Estimates for ideal, clean interfaces

Compound, Method, Remark, Result
Hf₃Si₂ (100) (P4/mbm)/Mo₂C (111) (Pbcn) stack, ML-predicted r2SCAN+rVV10, -, work of separation per unit area 5.75 J/m^2
I4/mcm TiSb2(110) on R-3m MoB2(10-11), ML-predicted r2SCAN+rVV10, -, work of separation per unit area 3.04 J/m^2
Fm-3m PtSn2(111) on Pm-3m BaMoO3(100), ML-predicted r2SCAN+rVV10, -, work of separation per unit area 1.06 J/m^2
Fm-3m TiN(100) on P-4m2 CdZnTe2(100) [zincblende (110)], ML-predicted r2SCAN+rVV10, this method failed a lab check: work of separation, work of separation per unit area 0.46 J/m^2
YSi₂ (001) (I4₁/amd)/Co₂MnSi (211) (Fm3̄m) stack, ML-predicted r2SCAN+rVV10, -, work of separation per unit area 3.47 J/m^2
Al₃Sc (111) on B-ended AlB₂ (0001), ML-predicted r2SCAN+rVV10, "this method has passed no lab check, and failed one on pairs that react", interface separation energy 3 J/m^2
CoAl (110) (Pm3̄m)/Rb₂PbCl₆ (100) (Fm3̄m) stack, ML-predicted r2SCAN+rVV10, this method failed a lab check: work of separation, work of separation per unit area 0.42 J/m^2
K₂SnCl₆ (110) (Fm3̄m)/Bi₂S₃ (100) (Pnma) stack, ML-predicted r2SCAN+rVV10, -, work of separation per unit area 0.2 J/m^2
HoRh (110) (Pm3̄m)/Pt (100) (Fm3̄m) stack, ML-predicted r2SCAN+rVV10, -, work of separation per unit area 4.6 J/m^2
Na (100) (Im3̄m)/RbTmO₂ (101̄1) (R3̄m) stack, ML-predicted r2SCAN+rVV10, this method failed a lab check: work of separation, work of separation per unit area 0.51 J/m^2
Pnma PtSi(100) on R-3m RbDyO2(10-14), ML-predicted r2SCAN+rVV10, this method failed a lab check: work of separation, work of separation per unit area 1.65 J/m^2
In (101) (I4/mmm)/Cs (111) (Im3̄m) stack, ML-predicted r2SCAN+rVV10, -, work of separation per unit area 0.62 J/m^2
Ba₃SnO (110) (Pm3̄m)/Cu₂GeSe₃ (010) (Cc) stack, ML-predicted r2SCAN+rVV10, this method failed a lab check: work of separation, work of separation per unit area 1.6 J/m^2
CoAl (110) (Pm3̄m)/YScO₃ (001) (Pnma) stack, ML-predicted r2SCAN+rVV10, this method failed a lab check: work of separation, work of separation per unit area 1.64 J/m^2
SrNbO₃ (100) (Pnma)/YNiSb (110) (F4̄3m) stack, ML-predicted r2SCAN+rVV10, this method failed a lab check: work of separation, work of separation per unit area 1.7 J/m^2
LaBi (100) (Fm3̄m)/Pd₇Se₄ (100) (P2₁2₁2) stack, ML-predicted r2SCAN+rVV10, -, work of separation per unit area 1.79 J/m^2
BiAlO₃ (112̄0) (R3c)/Ga₂Se₃ (010) (Cc) stack, ML-predicted r2SCAN+rVV10, -, work of separation per unit area 1.13 J/m^2
Zr₂InN (101̄0) (P6₃/mmc)/HfSi₂ (021) (Cmcm) stack, ML-predicted r2SCAN+rVV10, -, work of separation per unit area 1.91 J/m^2
FeRh (110) (Pm3̄m)/Zn₂SnO₄ (010) (Imma) [spinel (110)] stack, ML-predicted r2SCAN+rVV10, this method failed a lab check: work of separation, work of separation per unit area 3.67 J/m^2
YPo (100) (Fm3̄m)/W (100) (Im3̄m) stack, ML-predicted r2SCAN+rVV10, -, work of separation per unit area 2.55 J/m^2
TiRe (100) (Pm3̄m)/Ni₃Ge (100) (Pm3̄m) stack, ML-predicted r2SCAN+rVV10, -, work of separation per unit area 5.43 J/m^2
AgScO₂ (011̄2) (R3̄m)/AlSb (110) (F4̄3m) stack, ML-predicted r2SCAN+rVV10, -, work of separation per unit area 0.64 J/m^2
P-4m2 InGaSb2(100) [zincblende (110)] on Cc Cu2GeSe3(010), ML-predicted r2SCAN+rVV10, -, work of separation per unit area 0.66 J/m^2
Mo (110) (Im3̄m)/Gd₂O₃ (110) (Ia3̄) stack, ML-predicted r2SCAN+rVV10, this method failed a lab check: work of separation, work of separation per unit area 1.92 J/m^2